Ca12Nd2In6Te15Se3 (space group P21), (001) surface; an ML model of the study of adsorption in HSE06 (starting from r²SCAN's structures); adsorption energy of O by HSE06: 0.65 eV